crystal  functional  interfacial energy [J m⁻²]
TiSi on GaP(110)  ML-r²SCAN  0.74
Zr2Si/InP(110) Schottky junction  ML-r²SCAN  -0.04
MoIr3/β-Ga2O3(100) Schottky junction  ML-r²SCAN  2.73
BaSi6/AlGaSb2(110) Schottky junction  ML-r²SCAN  -0.25
Sc3In/Ga2AsP(001) Schottky junction  ML-r²SCAN  -1.66
Nb3Ga2/InGaAs2(001) Schottky junction  ML-r²SCAN  0.70
Zr3Ir/Si(111) Schottky junction  ML-r²SCAN  -0.49
Nb3Ir/GaSb(001) Schottky junction  ML-r²SCAN  0.94
Lu/6H-SiC(0001) Schottky junction  ML-r²SCAN  0.44
Ir/Ga2AsSb(001) Schottky junction  ML-r²SCAN  0.68
C49-TiSi2/Ga2AsSb(110) Schottky junction  ML-r²SCAN  1.01
ScCo/CdZnTe2(001) Schottky junction  ML-r²SCAN  0.11
Hf3Si2 on AlGaAs2(001)  ML-r²SCAN  0.59
RuSb on GaAs(001)  ML-r²SCAN  0.84
WB2/AlGaN2(000-1) Schottky junction  ML-r²SCAN  1.18
Ta5Si3 on BP(110)  ML-r²SCAN  2.01
HfRu/ZnO(10-10) Schottky junction  ML-r²SCAN  -1.12
W5Si3/CdSe(000-1) Schottky junction  ML-r²SCAN  1.46
Nb6C5/ZnO(000-1) Schottky junction  ML-r²SCAN  -1.47
Nb2AlC/Si(111) Schottky junction  ML-r²SCAN  0.34
Re/CdS(10-10) Schottky junction  ML-r²SCAN  1.29
HfMo2/Si(001) Schottky junction, with interfacial Pt  ML-r²SCAN  -0.03
PdSn/GaP(001) Schottky junction  ML-r²SCAN  1.00
TiGa3/ZnO(000-1) Schottky junction  ML-r²SCAN  -1.17